ML-r2SCAN gives Nb4CoS8 [P63/mmc] a bulk modulus B0 of 79 GPa. ML-r2SCAN+rVV10 gives ZrAg2SrCl8 [P-1] a bulk modulus B0 of 23 GPa. ML-r2SCAN+rVV10 gives the (100) surface of Bi2S3 [Pnma] an E_vac − E_VBM of 5.8 eV. ML-r2SCAN with HSE06 band edges gives La2Sn5 on 4H-SiC(000-1) (remark: this method failed a lab check) an n-type barrier height of 2.4 eV.